Estimated by a model fitted to DFT

low quartz (SiO₂), nearest-neighbor I_{O}–As_{Si} pair | surrogate HSE06 hybrid DFT | binding energy of the complex for (As_{Si}–I_{O})′ from As_{Si}′ + I_{O}× (> 0 is attractive): 1.42 eV
wurtzite ZnO [P6₃mc], nearest-neighbor Liᵢ–V_{O} pair | ML-HSE06 hybrid DFT | binding energy of the complex for (V_{O}–Liᵢ)••• from V_{O}•• + Liᵢ• (> 0 is attractive): -0.88 eV
zinc-blende InP, nearest-neighbor O_{P}–La_{In} pair | surrogate HSE06 hybrid DFT | binding energy of the complex for Fermi energy at the valence band edge (> 0 is attractive): 0.71 eV
monoclinic ZrO2 [P21/c], Cd on Zr's site next to La on Zr's site | surrogate HSE06 hybrid DFT | binding energy of the complex for (Cd_{Zr}–La_{Zr})× from Cd_{Zr}× + La_{Zr}× (> 0 is attractive): 1.04 eV
α-SnO, nearest-neighbor Sr_{Sn}–Na_{Sn} pair | ML-HSE06 hybrid DFT | binding energy of the complex for neutral pair from neutral constituents (> 0 is attractive): 0.16 eV
α-GaN, nearest-neighbor Coᵢ–Be_{Ga} pair | ML-predicted HSE06 hybrid DFT | binding energy of the complex for neutral pair from neutral constituents (> 0 is attractive): 3.94 eV
ceria (ceric oxide) [Fm-3m], pair made of substitutional chlorine on the oxygen site and substitutional iron on the cerium site | estimated HSE06 hybrid DFT | binding energy of the complex for neutral pair from neutral constituents (> 0 is attractive): 3 eV
zinc-blende ZnS [F-43m], Fe on Zn's site next to Sn on Zn's site | estimated HSE06 hybrid DFT | binding energy of the complex for (Fe_{Zn}–Sn_{Zn})′ from Fe_{Zn}′ + Sn_{Zn}× (> 0 is attractive): 0.25 eV
2H-AlN, nearest-neighbor S_{N}–Mn_{Al} pair | ML-HSE06 hybrid DFT | binding energy of the complex for (Mn_{Al}–S_{N})• from Mn_{Al}× + S_{N}• (> 0 is attractive): 0.52 eV
α-quartz GeO2 [P3121], Sn on Ge's site next to interstitial H | estimated HSE06 hybrid DFT | binding energy of the complex for (Sn_{Ge}–Hᵢ)′ from Sn_{Ge}× + Hᵢ′ (> 0 is attractive): 0.94 eV
cubic ZnTe [F-43m], nearest-neighbor Coᵢ–Beᵢ pair | ML-HSE06 hybrid DFT | binding energy of the complex for (Beᵢ–Coᵢ)× from Beᵢ× + Coᵢ× (> 0 is attractive): 0.41 eV
β-Si₃N₄ [P6₃/m], nearest-neighbor V_{N}–Cd_{Si} pair | ML-HSE06 hybrid DFT | binding energy of the complex for (Cd_{Si}–V_{N})•• from Cd_{Si}′ + V_{N}••• (> 0 is attractive): 3.49 eV
diamond (C), nearest-neighbor Clᵢ–Ga_{C} pair | estimated HSE06 hybrid DFT | binding energy of the complex for (Ga_{C}–Clᵢ)× from Ga_{C}′ + Clᵢ• (> 0 is attractive): 2.01 eV
zinc-blende ZnSe, nearest-neighbor Na_{Zn}–Mg_{Zn} pair | ML-estimated HSE06 hybrid DFT | binding energy of the complex for neutral pair from neutral constituents (> 0 is attractive): 0.06 eV
beta-Ga₂O₃, nearest-neighbor Mo_{Ga}–Mg_{Ga} pair | ML-estimated HSE06 hybrid DFT | binding energy of the complex for (Mg_{Ga}–Mo_{Ga})× from Mg_{Ga}′ + Mo_{Ga}• (> 0 is attractive): 0.48 eV
bixbyite In₂O₃ [Ia-3], nearest-neighbor Br_{O}–Al_{In} pair | ML-estimated HSE06 hybrid DFT | binding energy of the complex for neutral pair from neutral constituents (> 0 is attractive): 0.45 eV